Machine-learning estimates, not calculations

formula	symmetry	system	method	remark	result
α-Al2O3	-	Be_Al-Cl_O complex	surrogate HSE06	-	binding energy when E_F lies at the valence band's top 0.83 eV
wurtzite BeO	-	Lu_Be substitutional defect next to the Be monovacancy	ML-predicted HSE06	-	binding energy when E_F lies at the valence band's top 0.66 eV
2H-MoS2	P63/mmc	1NN complex of substitutional Ca on the Mo site with the La-on-Mo substitution	ML-predicted HSE06	shallow levels aren't counted	transition level above valence band (+1/0) 0.16 eV
zinc-blende GaP	F-43m	As on the Ga site next to S in place of one P atom	estimated HSE06	-	binding energy of the complex formed via As_Ga(0) + S_P(+1) + 2 e⁻ → As_Ga–S_P(-1) 0.75 eV
wurtzite GaN	P63mc	single Ni interstitial in the first coordination shell of an extra Li atom between lattice sites	estimated HSE06	-	pair binding energy at total charge +3 -0.87 eV
HfO2	Pca21	As on the Hf site paired with W at a Hf site	ML-predicted HSE06	shallow levels aren't counted	(-1/-3) level measured from the valence band maximum 4.76 eV
4H-SiC	-	S on C's site next to interstitial Cu	ML-estimated HSE06	-	binding energy (positive if they attract) (S_C(+1) + Cu_i(-1) → S_C–Cu_i(0)) 1.17 eV
zinc-blende SiGe	F-43m	single Se atom replacing Si and the F interstitial on neighbouring sites, an ordered alloy	ML-estimated HSE06	shallow levels aren't counted	(+1/0) level measured from the valence band maximum 0.84 eV
NiSi2	-	vacancy-assisted Cu on Si sites (with V_Si), fluorite-type	surrogate r2SCAN	-	migration barrier 1.71 eV
cubic Sc2O3	-	In at a site normally held by Sc and In on the Sc sublattice side by side	ML-predicted HSE06	shallow levels aren't counted	transition level above valence band (+1/0) 0.27 eV
CdTe	-	mobile interstitial Sn [0], zinc-blende	ML-predicted r2SCAN	-	migration energy 0.64 eV
silicon	-	Pt_Si substitution paired with interstitial copper	ML-HSE06	shallow levels aren't counted	ε(0/-1) above the valence band maximum 0.84 eV
wurtzite AlN	P63mc	As_N substitution paired with a S_N substitution	surrogate HSE06	-	binding energy for As_N(0) + S_N(0) → As_N–S_N(0) 0.08 eV
HfSiO4	I41/amd	mobile interstitial As in the +1 charge state, zircon-type	estimated r2SCAN	-	kinetic barrier to long-range diffusion 0.69 eV
ZnO	P63mc	Cu migration by the interstitial mechanism, wurtzite, charge +2	surrogate HSE06	-	long-range migration barrier 0.58 eV
TiO2	P42/mnm	Ga migration by the interstitial mechanism, rutile, charge +1	ML-predicted r2SCAN	-	migration barrier 0.8 eV
2H-WSe2	P63/mmc	nearest-neighbor pair of interstitial Fe and In in place of one W atom	surrogate HSE06	-	binding energy of the +1 complex 1.08 eV
CuAu-type InGaAs2	-	nearest-neighbour pair of the Na interstitial and Li occupying one Ga site, an ordered alloy	ML-predicted HSE06	-	complex binding energy with E_F at the valence band's top 0.62 eV
β-Ga2O3	C2/m	Ca_Ga-W_Ga pair	surrogate HSE06	shallow levels aren't counted	transition level above valence band (+1/0) 2.79 eV
zinc-blende GaAs	F-43m	one Be atom in place of a host Ga atom as a nearest neighbour of Zr substituting for Ga	ML-HSE06	-	binding energy when E_F lies at the conduction band's bottom 0.31 eV
alpha-quartz SiO2	P3221	complex of Ca in place of one Si atom and F on the O site	estimated HSE06	shallow levels aren't counted	+2/+1 thermodynamic level (from VBM) 0.45 eV
α-Ge	-	Ru on Ge's site next to interstitial Co	surrogate HSE06	-	binding energy associated with Ru_Ge(0) + Co_i(+1) + e⁻ → Ru_Ge–Co_i(0) 0.41 eV
2H-WS2	P63/mmc	complex of substitutional gallium on the tungsten sublattice and substitutional lutetium on the tungsten sublattice	ML-HSE06	-	neutral complex dissociation energy 0.4 eV
bixbyite In2O3	-	complex of Be substituting for In and Ca at an In site	ML-predicted HSE06	shallow levels aren't counted	thermodynamic +1/0 level above the valence band 0.75 eV
cubic BN	-	substitutional I on the N site adjacent to a single Mn atom replacing B	ML-predicted HSE06	-	binding energy with the Fermi level at mid-gap 2.28 eV
rock-salt MgO	-	Ba substituting for Mg paired with interstitial Mn	ML-HSE06	-	complex binding energy with E_F at the valence band's top -0.64 eV
AlAs	-	Sb_int(+1), zinc-blende	ML-estimated r2SCAN	-	migration energy 1.07 eV
hexagonal La2O3	-	Li_i defect directly beside C occupying one O site	estimated HSE06	shallow levels aren't counted	thermodynamic 0/-1 level above the valence band 3.37 eV
m-ZrO2	-	Si on O's site next to interstitial Ni	ML-HSE06	shallow levels aren't counted	+2/+1 level relative to the VBM 2.84 eV
Si2N2O	Cmc21	nearest-neighbor pair of a Fe interstitial and an extra, interstitial C atom	surrogate HSE06	-	binding energy for C_i(+1) + Fe_i(+1) → C_i–Fe_i(+2) -0.09 eV
GeO2	P3121	Cr in interstitial configuration carrying total charge 0, α-quartz	ML-r2SCAN	-	hopping barrier for long-range diffusion 0.99 eV
rhombohedral LaAlO3	-	substitutional Sn on the Al site in the first coordination shell of the P-on-La substitution	ML-HSE06	shallow levels aren't counted	location of ε(+3/+1) above the valence band edge 3 eV